Estimated by a model fitted to DFT

{"compound": "HfZrO4", "space_group": "Pc", "system": "La on Hf's site next to interstitial Zr, an ordered alloy", "method": "surrogate HSE06", "remark": "shallow levels aren't counted", "(1-/2-) double acceptor level above the valence band [eV]": 5.11}
{"compound": "O₄SiZr", "space_group": "I4₁/amd, tetragonal", "system": "migration of the antimony interstitial, zircon-type, 1- charge state", "method": "ML-estimated r²SCAN", "migration barrier [eV]": 0.5}
{"compound": "α-quartz SiO2", "space_group": "P3221", "system": "Sn on Si's site next to Sn on Si's site", "method": "ML-HSE06", "remark": "shallow levels aren't counted", "(0/1-) acceptor level above the valence band [eV]": 5.94}
{"compound": "wurtzite ZnO", "space_group": "P63mc", "system": "N on O's site next to Te on O's site", "method": "ML-predicted HSE06", "remark": "shallow levels aren't counted", "(2+/1+) double donor level above the valence band [eV]": 0.48}
{"compound": "3C-SiC", "space_group": "F-43m", "system": "O on C's site next to interstitial Na", "method": "ML-predicted HSE06", "remark": "shallow levels aren't counted", "(2+/1+) double donor level above the valence band [eV]": 1.21}
{"compound": "TeZn", "system": "migration of the iron interstitial, neutral charge state", "method": "surrogate r²SCAN", "migration barrier [eV]": 0.53}
{"compound": "diamond cubic Si", "space_group": "Fd-3m", "system": "Nb on Si's site next to interstitial Si", "method": "ML-HSE06", "remark": "shallow levels aren't counted", "(1+/0) donor level above the valence band [eV]": 0.49}
{"compound": "wurtzite GaN", "space_group": "P63mc", "system": "O on N's site next to interstitial Be", "method": "ML-estimated HSE06", "association energy (O(N)¹⁺ + Beᵢ²⁺ → (O(N)–Beᵢ)³⁺, energy cost of separating the pair) [eV]": -1.23}
{"compound": "monoclinic HfO₂", "system": "Oᵢ–B(Hf)", "method": "ML-predicted HSE06", "remark": "shallow levels aren't counted", "(1-/3-) transition level above the valence band [eV]": 2.66}
{"compound": "cubic BN", "system": "Kᵢ–Ga(B)", "method": "ML-estimated HSE06", "remark": "shallow levels aren't counted", "(0/1-) acceptor level above the valence band [eV]": 5.62}
{"compound": "AlN", "system": "C(N)–Ag(Al)", "method": "surrogate HSE06", "association energy (Ag(Al)¹⁺ + C(N)¹⁺ + h⁺ → (Ag(Al)–C(N))³⁺, energy cost of separating the pair) [eV]": 4.27}
{"compound": "Ge", "system": "Feᵢ–Crᵢ", "method": "estimated HSE06", "remark": "shallow levels aren't counted", "(1+/0) donor level above the valence band [eV]": 0.64}